None of the values below was calculated or measured; each is a machine-learned estimate of what the named method would yield. Some random noise has been added.

The table lists the ML-estimated r2SCAN segregation energy per atom (most stable interface position minus a position inside the semiconductor) for an interstitial Ni atom where Ti3Ga meets Si(111) (remark: an idealized interface) as -1.4 eV.
At the ML-estimated r2SCAN level, the interface segregation energy for an interface between Co and Si(001) containing interstitial Au (remark: an idealized interface) is about -2.66 eV.
Question: For a single Be atom replacing Si at the AuAl2/Si(001) interface (remark: an idealized interface), what is the interface segregation energy (lowest-energy interface site minus semiconductor bulk site) in ML-estimated r2SCAN? Answer: about -1.3 eV.
According to ML-estimated r2SCAN, the solute segregation energy (energy with the dopant at its preferred interface site less that with it in the semiconductor) for an interstitial Cu atom at the boundary between Ge(110) and a film of Zr3Si2 (U3Si2 type) (remark: an idealized interface) equals -1.4 eV.
The value we adopt for the ML-estimated r2SCAN segregation energy per dopant atom of Bi at a site normally held by Si at the Li/Si(111) interface (remark: an idealized interface) is -2.49 eV.
Method: ML-estimated r2SCAN; property: segregation energy (minimum dopant energy over interface sites minus its energy within the semiconductor); structure: a substitutional Se atom at the interface that Ge(111) forms with Ru (remark: an idealized interface); value: -2.5 eV.
The short answer is that the ML-estimated r2SCAN interfacial dopant segregation energy for the Be_Ge substitutional defect at an interface site in the RhSi (FeSi type)/Ge(110) stack (remark: an idealized interface) is -1.37 eV.
ML-estimated r2SCAN dopant segregation energy (best interface site relative to the semiconductor interior, negative if the interface is preferred) for Cu at an interstitial site located at the Si(001)/TiN boundary (remark: an idealized interface): about -1.4 eV.
The table lists the ML-estimated r2SCAN solute segregation energy (energy with the dopant at its preferred interface site less that with it in the semiconductor) for interstitial Cl at the junction of HfRh3 and Si(110) (remark: an idealized interface) as -3.3 eV.
